Surrogate-model predictions (not simulated directly):

Calculations on Ba₆TiAsPSe (space group #139) with ML-DFT-HSE06 yield a predicted band gap of 0.0 eV.
Calculations on K₃AlNiH₄Br₂ (space group #7) with ML-HSE06+D3 yield a predicted band gap of 2.4 eV.